Neural-network predictions for known or invented materials (not calculations)

At the ML-r2SCAN level, Y4SnC2S (space group P-6m2) shows a Debye temperature (Θ_D) of 415 K.
At the ML-r2SCAN+rVV10 level, Ac3AuSnSe7 (space group P63) shows a Debye temperature (Θ_D) of 205 K.
According to ML-r2SCAN, Sc2GeO5 (space group Amm2) has a Debye temperature (Θ_D) of 592 K.
According to ML-r2SCAN, Y2CuAl (space group P21/m) has a Debye temperature (Θ_D) of 285 K.
According to ML-r2SCAN, Mn4Mg3Co2 (space group P2/m) has a Debye temperature (Θ_D) of 405 K.
At the ML-r2SCAN+rVV10 level, Hg2AsF6 (space group C2/m) shows a Debye temperature (Θ_D) of 154 K.
At the ML-r2SCAN level, AgTa3O8 (space group P-1) shows a Debye temperature (Θ_D) of 371 K.
According to ML-r2SCAN, La4Si2Sb (space group I-42d) has a Debye temperature (Θ_D) of 235 K.